{"formula": "MoS₂ monolayer channel with an a-Si₀.₈Ta₀.₂O₂.₁ dielectric", "xc": "ML-r²SCAN with hybrid band edges", "remark": "a learned potential made the glass; this method failed a lab check", "barrier height for electrons going from MoS₂ to Si₀.₈Ta₀.₂O₂.₁ [eV]": 2.2}
{"formula": "La3BTe6", "sg": "Cmc21", "xc": "ML-r²SCAN+rVV10", "hole effective mass [mₑ]": 0.7}
{"formula": "a-Al₀.₇₂Ti₀.₂₈O₁.₆₄", "xc": "ML-r²SCAN+rVV10", "remark": "a learned potential made the glass", "per-atom formation energy [eV atom⁻¹]": -3.3}
{"formula": "Zr2Ir3Pt3", "sg": "P4mm", "xc": "ML-DFT (r2SCAN)", "shear elastic modulus [GPa]": 139}
{"formula": "Nb₃P₄", "sg": "P2₁/c", "xc": "ML-r²SCAN+rVV10", "ΔEf [eV atom⁻¹]": -0.9}
{"formula": "Mn2Pt", "sg": "C2/m", "xc": "ML-DFT (r2SCAN)", "ΔEf [eV atom⁻¹]": -0.5}
{"formula": "BaCr on top of a-HfO₂", "xc": "ML-DFT (r2SCAN)", "remark": "a learned potential made the glass", "rigid work of separation [J/m2]": 2.4}
{"formula": "Ti16NiC8Ag7", "sg": "Cmme", "xc": "ML-DFT (PBEsol)", "predicted bandgap [eV]": 0.0}
{"formula": "Cd₀.₆₂₅Mg₀.₃₇₅S₀.₅₆₂₅Te₀.₄₃₇₅–GaSb heterointerface, coherently strained to (001)-oriented CdS₀.₅₆₂₅Se₀.₄₃₇₅", "xc": "ML-HSE06 + SOC", "remark": "this method failed a lab check", "barrier height for holes going from Cd₀.₆₂₅Mg₀.₃₇₅S₀.₅₆₂₅Te₀.₄₃₇₅ to GaSb [eV]": -1.4}
{"formula": "P₂S₇", "sg": "P2₁/c", "case": "As_S", "xc": "ML-DD-RSH-CAM", "remark": "further charges may be stable", "(0/+) thermodynamic transition level above the valence band edge [eV]": 1.2}
{"formula": "ZrNi₂Si₂ on a β-Ga₂O₃ (010) substrate", "xc": "ML-DFT (r2SCAN)", "specific interfacial energy [J/m2]": 0.7}
{"formula": "BaTiO3/PbZrO3 on CaTi0.75Ge0.25O3(001)", "xc": "an ML model of a dielectric-dependent hybrid + SOC", "remark": "this method failed a lab check", "barrier height for electrons going from BaTiO₃ to PbZrO₃ [eV]": 0.5}